formula, symmetry, case, method, κL [W/m-K]
LiIn(SeO₄)₂, C2/m, at 300 K, ML-r2SCAN, 2.0